Formula, Symmetry, System, Functional, Remark, Result
Ca2 O6 Ti1 Zr1, P2₁/c, "(010) slab, from the bulk band edges", ML-r2SCAN+U, -, valence band maximum below the vacuum level 6.88 eV
non-crystalline Si₀.₅Sc₀.₅OxNy (N/(N+O) = 0.35), -, -, ML-DFT-HSE06, a learned potential made the glass, predicted gap with tail states 4.14 eV
AgCuB2Se4, P2221, "(021) surface, from the bulk band edges", ML-DFT-HSE06, -, valence band maximum below the vacuum level 5.62 eV
largely disordered Cd₃Ba/a-ZrO₂ interface, -, -, ML-DFT-r2SCAN, a learned potential made the glass; this method failed a lab check, gate electrode EWF 3.52 eV
RbSiBi, I-42d, (100) surface, ML-DFT-r2SCAN, -, γ_surf 0.20 J m⁻²
amorphous Sn63Si37 oxide, -, -, ML-r2SCAN+rVV10, a learned potential made the glass, ρ 4.84 g/cc
Y6Bi2SiS14, P3, -, ML-DFT-r2SCAN, -, ε_∞ 7.55
N27 O9 Ti32, P31m, (2-1-11) slab, ML-RPBE, -, energy of hydrogen adsorption with the revised Perdew–Burke–Ernzerhof (RPBE) functional -0.29 eV
O5 Si2 Sr1, Cmce, "migration of the strontium vacancy, ion charge: 2, path: the easiest", ML-HSE06 on a learned potential's paths, -, migration barrier E_m 2.64 eV
La2Cu(TeO3)4, P21/c, "Cu and La on each other's sites, charge: 0", ML-DFT-r2SCAN, -, formation energy of a close antisite pair 2.48 eV
Ca₃In₂Si₃O₁₂ garnet, -, Cl_O defect, ML-DFT-HSE06, further charges may be stable, transition level ε(0/1+) measured from the VBM 5.11 eV
interface between TiPt₃ and AlN (10-10), -, -, ML-r2SCAN with HSE06 band edges, this method failed a lab check, n-type Schottky barrier 3.03 eV
InAs0.1875P0.8125/In0.125Ga0.875Sb on InP(110), -, -, ML-HSE06+SOC, this method failed a lab check, hole barrier from InAs₀.₁₈₇₅P₀.₈₁₂₅ into In₀.₁₂₅Ga₀.₈₇₅Sb -1.23 eV
Al2 Fe2 Os1 Si3, P-1, -, ML-DFT-r2SCAN, -, compression modulus 203 GPa
monolayer GaS on a Rh (110) electrode, -, -, ML-r2SCAN+rVV10 with HSE06 band edges, this method failed a lab check, n-type Schottky barrier 0.97 eV
amorphous Ge51Si39La10 oxide, -, -, ML-DFT-r2SCAN, a learned potential made the glass, static relative permittivity ε_r 6.55
"LaAl₀.₂₅Lu₀.₇₅O₃/KNbO₃ heterostructure, strained to BaTiO₃ (001)", -, -, an ML model of a dielectric-dependent hybrid+SOC, this method failed a lab check, electron barrier from LaAl₀.₂₅Lu₀.₇₅O₃ into KNbO₃ -3.85 eV
Ga12 In4 Ir1, Im-3m, (321) slab, ML-DFT-r2SCAN, -, γ_surf 0.67 J m⁻²
Ga7 K2 Sn1, P-4m2, (111) slab, ML-DFT-PBEsol, -, γ_surf 0.59 J m⁻²
Ca3Pm3NaBSbN, P4mm, -, ML-DFT-r2SCAN, -, shear modulus of elasticity 32.6 GPa
CeZn4, I4/mmm, -, ML-DFT-r2SCAN, -, formation energy from the elements -0.33 eV/atom
Hf2Al4InSiN9, P4nc, -, ML-DFT-HSE06, -, ε_∞ 5.01
Cs1 Ir1 Nd2 O6, P2₁/c, "(11-3) slab, from the bulk band edges", ML-DFT-r2SCAN, 4f levels left out, valence band maximum below the vacuum level 3.89 eV
"GaAsP (P fraction 0.4375)/ZnCdS (Zn fraction 0.3125) heterostructure, strained to GaAs (001)", -, -, ML-HSE06+SOC, this method failed a lab check, electron barrier from GaAs₀.₅₆₂₅P₀.₄₃₇₅ into Zn₀.₃₁₂₅Cd₀.₆₈₇₅S -0.64 eV
As1 P3 Sc1 Tc2 Y1, R-3m, (12-32) slab, an ML model of the study of adsorption in HSE06+D4 (starting from r2SCAN's structures), -, E_ads(H) from HSE06+D4 -0.76 eV
K2Ni3O6, C2/m, -, ML-DFT-r2SCAN, -, predicted bandgap 0.47 eV
Co6 Ga3 In2 Mg1, Pmma, -, ML-DFT-r2SCAN, -, predicted bandgap 0.00 eV
"GaAsSb (Sb fraction 0.25)/GaAsSb (Sb fraction 0.6875) heterostructure, strained to In₀.₃₇₅Al₀.₆₂₅As (001)", -, -, ML-HSE06+SOC, this method failed a lab check, electron barrier from GaAs₀.₇₅Sb₀.₂₅ into GaAs₀.₃₁₂₅Sb₀.₆₈₇₅ 0.29 eV
F3 Rb1 Zn1, P6₃/mmc, Ta_Zn defect, ML-DFT-HSE06, further charges may be stable, transition level ε(1-/0) measured from the VBM 6.81 eV
Cu3P2O8, P21/c, "Cu and P on each other's sites, charge: 0", ML-DFT-r2SCAN, -, formation energy of a close antisite pair 4.09 eV
NaCl-type NdSb (100)/cubic InSb (110) junction, -, -, ML-r2SCAN+rVV10, this method failed a lab check, work of separation 0.63 J m⁻²
O4 Sr1 W1, I4₁/a, "Li_Sr defect, under the most favorable growth conditions for the defect", ML-r2SCAN with HSE06 band edges, further charges may be stable, formation energy ΔE_f with the Fermi level at the center of the bandgap 0.65 eV